| formula | space group | case | functional | heat of solution from its element [eV] |
|---|---|---|---|---|
| Bi | R-3m | ruthenium dissolved at low concentration | ML-r²SCAN+rVV10 | 2.4 |